an ML model of a dielectric-dependent hybrid with spin–orbit coupling gives an Ag$_{0.5}$K$_{0.5}$NbO$_3$/LaIn$_{0.25}$Al$_{0.75}$O$_3$ heterostructure, (001) orientation, at the in-plane lattice constant of SrTiO$_3$ (remark: this method failed a lab check) an electron barrier from the first layer into the second of 3.2 eV.
an ML model of a dielectric-dependent hybrid with spin–orbit coupling predicts that an AgNbO$_3$/LaSc$_{0.75}$Ga$_{0.25}$O$_3$ heterostructure, (001) orientation, at the in-plane lattice constant of LaGa$_{0.25}$Sc$_{0.75}$O$_3$ (remark: this method failed a lab check) has an electron barrier from the first layer into the second of 3.3 eV.
an ML model of a dielectric-dependent hybrid with spin–orbit coupling gives a PbSn$_{0.75}$Hf$_{0.25}$O$_3$/BaZrO$_3$ heterostructure, (001) orientation, at the in-plane lattice constant of GdScO$_3$ (remark: this method failed a lab check) an electron barrier from the first layer into the second of 1.0 eV.
an ML model of a dielectric-dependent hybrid with spin–orbit coupling gives an YScO$_3$/NaSbO$_3$ heterostructure, (001) orientation, at the in-plane lattice constant of SrZr$_{0.5}$Sn$_{0.5}$O$_3$ (remark: this method failed a lab check) an electron barrier from the first layer into the second of -4.0 eV.